Neural-network predictions for known or invented materials (not first-principles results):

Calculations on HfSr₄O₆ (R3̄c) with ML-r²SCAN yield an electronic permittivity by r2SCAN of 3.72.
With ML-HSE06, we obtain for WMgSr₂O₆ (I4/m) an electronic permittivity of 3.89.
Calculations on wolframite-type W₂ScNaO₈ with ML-r²SCAN yield an electronic permittivity of 4.13.
With ML-r²SCAN and HSE06, we obtain for ThBa₆O₈ (Fm3̄m) an electronic permittivity of 3.40.
Calculations on PdBaF₆ (P222₁) with ML-HSE06 yield an electronic permittivity of 2.66.
With ML-HSE06, we obtain for Sn₂ZnMgAs₄ (I4̄) an electronic permittivity of 10.6.
With ML-HSE06, we obtain for TaLi₇O₆ (R3) an electronic permittivity of 3.11.
Calculations on Zn₂Sr₂O₂TeS (P2₁) with ML-r²SCAN yield an electronic permittivity of 4.79.
Calculations on Fe₃V₂U₂K₆Cl₂₄ (I4̄m2) with ML-r²SCAN+U and HSE06 yield an electronic permittivity of 3.00.
Calculations on LiNb2Sn3O12 (Pbca) with ML-HSE06 yield an electronic permittivity of 4.50.
With ML-r²SCAN, we obtain for Ra3SrPo4 (Cmmm) an electronic permittivity by r2SCAN of 5.82.
Calculations on RuScSr₂O₆ (Fm3̄m) with ML-HSE06 yield an electronic permittivity of 5.21.